Compound & Symmetry & Method & Remark & abs((N_↑ − N_↓)/(N_↑ + N_↓)) at E$_F$ [%] \\
\hline
tetragonal Fe$_2$Be$_2$Zn & I4/mmm & ML-r²SCAN & - & 21 \\
trigonal Pr$_3$Sm$_2$Cr$_2$Co$_6$O$_{20}$ & P$\bar{3}$m1 & ML-PBEsol & 4f moments left out & 73 \\